Estimated by a model fitted to DFT

| Compound | Symmetry | Case | Method | Remark | Result |
|---|---|---|---|---|---|
| wurtzite beryllia | No. 186 | Ge<sub>Be</sub>–Hf<sub>Be</sub> center | ML-predicted HSE06 | shallow levels aren't counted | (+2/+1) thermodynamic transition level below the conduction band edge 3.44 eV |
| HfO<sub>2</sub> (hafnium dioxide) | No. 29 | Nb<sub>Hf</sub>–Re<sub>Hf</sub> center | surrogate HSE06 | - | binding energy E<sub>b</sub> ((Nb<sub>Hf</sub>-Re<sub>Hf</sub>)<sup>-7</sup> from Nb<sub>Hf</sub><sup>-2</sup> + Re<sub>Hf</sub><sup>-5</sup>, positive = bound) -0.75 eV |
| 4H-silicon carbide | - | Ni<sub>Si</sub>–O<sub>i</sub> center | ML-predicted HSE06 | shallow levels aren't counted | (-1/-2) thermodynamic transition level above the valence band edge 2.26 eV |
| wurtzite aluminum nitride | - | As<sub>i</sub> diffusion, q=+3 | ML-estimated HSE06 | - | migration barrier 1.58 eV |